Rough figures, taken from calculations and perturbed at random

Within approximate HSE06, Ba on Hf's site next to interstitial Li in monoclinic HfO2 (space group P21/c) is found to have a pairing energy for Ba_Hf⁻² + Liᵢ⁺¹ → (Ba_Hf-Liᵢ)⁻¹ (energy released on pairing) of 0.6 eV.